Learned estimates of DFT results for known or invented materials.

With ML-r2SCAN meta-GGA, we obtain for Nb3MoGa2 (P4/mmm, no. 123) a volume of 16.5 Å³ per atom.
Calculations on Y2Au7Sb (P-4m2, no. 115) with ML-r2SCAN meta-GGA yield a DOS at the Fermi level (SOC included) of 0.366 per eV per atom.
Calculations on Sr2Rh3TaP4 (P-4m2, no. 115) with ML-r2SCAN meta-GGA yield a Fermi velocity vF (rms) of 4.48 ×10⁵ m/s.
Calculations on interstitial O in MgMoTeO6 (P21212) with ML-HSE06 hybrid DFT (remark: further charges may be stable) yield an Ec − ε(1+/0) of 3.06 eV.
With ML-r2SCAN meta-GGA, we obtain for Eu6Mg2GaSn (Cmcm) (remark: probably metallic, and in good metals electrons carry most of the heat) a minimum lattice contribution to the thermal conductivity of 0.329 W/m-K.
With ML-r2SCAN meta-GGA, we obtain for Zr2Ti3Co3B4 (P-3m1, no. 164) a θD of 589 K.
With ML-r2SCAN meta-GGA, we obtain for Sc5Ag4In (P4/mmm, no. 123) a cohesive energy per atom of 3.71 eV atom⁻¹.
With ML-r2SCAN+rVV10, we obtain for Ba3Sr6Y3HfTe13 (P3m1, no. 156) a real permittivity ε′ at 633 nm of 6.0.